Output of a DFT surrogate for known or invented materials (not first-principles results):

[ML-DFT (r2SCAN)] ScTaB₄ (scandium tantalum boride) in Pmm2: elastic constant C44 = 243.0 GPa
[ML-DFT (r2SCAN)] Al₂Hf₃Cl₉ (aluminum hafnium chloride) in C2/m: elastic constant C44 = 10.2 GPa